Rough figures, taken from calculations and perturbed at random

Q: What does approximate HSE06 give for the Zn_Ga-V_Ga pair in crystalline InGaZnO4, with Ga and Zn ordered in rows (remark: v_Ga(-2) can rearrange into a lower defect; v_Ga can rearrange into a lower defect)?
A: The binding energy for Zn_Ga(-1) + v_Ga(-2) → Zn_Ga–v_Ga(-3) is -0.11 eV.

Q: What does approximate HSE06 give for the Zr_Hf-V_Hf complex in monoclinic HfO2 (remark: the host may rearrange around Zr_Hf–v_Hf(+1); a lower state of Zr_Hf–v_Hf(+1) may be missing; v_Hf(+1) can rearrange into a lower defect; the host may rearrange around v_Hf(+1); a lower state of v_Hf(+1) may be missing)?
A: The binding energy when E_F lies at the host's own trapped hole's level is 0.33 eV.

Q: What does approximate HSE06 give for vacancy-mediated Mg_B (V_B partner) in the -4 charge state in cubic BN (remark: The guest and the vacancy have formal charges of one sign, so they may repel, and be kept together only by the definition)?
A: The energy barrier for diffusion (excluding formation) (in all three dimensions) is 4.01 eV.

Task: estimate the approximate HSE06 result for Cl substituting for S immediately neighbouring substitutional Cl on the S site in bulk 2H-MoS2.
Answer: transition level for +1/0 relative to the VBM 0.81 eV